# ML estimates for materials that may not exist

tetragonal LaBiOSe$_2$ (P4/nmm) by ML-DFT-HSE06 => predicted E$_{gap}$ 0.98 eV
triclinic PuO$_2$(SO$_4$) (plutonyl(VI) sulfate) (P$\bar{1}$) by ML-DFT-HSE06 => predicted E$_{gap}$ 3.16 eV
AlSb (F-43m) by ML-DD-RSH-CAM with spin-orbit coupling => predicted E$_{gap}$ 1.58 eV
La4LuSc2AlO12 (P-1) by ML-DFT-HSE06 => predicted E$_{gap}$ 5.97 eV